Neural-network predictions for known or invented materials (not calculations).

orthorhombic N3Na4Ta (space group Pcca), T/K = 300
functional: ML-r2SCAN
frequency at which the normalised accumulated lattice thermal conductivity reaches 50%: 49.0 cm-1

triclinic Au4CaF16Sr (space group P-1)
functional: ML-r²SCAN shifted to the HSE06 gap
coefficient of direct absorption for 589 nm light: 0.0 per μm

Sr3Ni2In4 (space group Cm)
functional: ML-r2SCAN
Young's modulus of elasticity: 53 GPa

triclinic Ag2GeS3SeSr (space group P1)
functional: ML-r²SCAN+rVV10 and r²SCAN
maximum squared thickness-shear coupling factor: 2.7 %

trigonal CaNbO6Sb (space group P312)
functional: ML-r2SCAN
conduction-band effective mass parallel to the ab plane: 0.60 m0

RuSi (100) on Ca4Sb2O (001)
functional: ML-r²SCAN+rVV10
shortest distance across the interface: 2.75 Å

rhombohedral F2LuO2Y (space group R3m)
functional: ML-r2SCAN
44 component of the elastic stiffness tensor in Voigt notation: 62.7 GPa

Ca4V2O9 (space group P4/mmm)
functional: ML-r²SCAN + SOC
k-linear conduction-band spin-splitting coefficient: 0.0000 eV Å

orthorhombic CaLa2O4 (space group Pnma)
functional: ML-r2SCAN
electronic part of the polarisability (αel): 13.7 Å³ per formula unit

monoclinic BaO6PdSe2 (space group C2/c)
functional: ML-r2SCAN
Young's modulus of elasticity: 35.5 GPa

Sr2Ca9Zn6In3Ni21 (space group P2/m)
functional: ML-r2SCAN
imaginary part of the interband dielectric function at 5 eV: 4.37

monoclinic Al2Ge2Mn (space group C2/m)
functional: ML-r2SCAN
vibrational Helmholtz free energy at 100 K: 31.6 meV atom⁻¹